Estimates for ideal, clean interfaces

1. Ni3C (10-14) [R-3c] on AlAs (110) [F-43m]: estimated r²SCAN+rVV10 (remark: this method failed a lab check: work of separation) work of separation per unit area 2.92 J m⁻²
2. MoSi2 (101) [I4/mmm] on YAg (111) [Pm-3m]: estimated r²SCAN+rVV10 work of separation per unit area 3.24 J m⁻²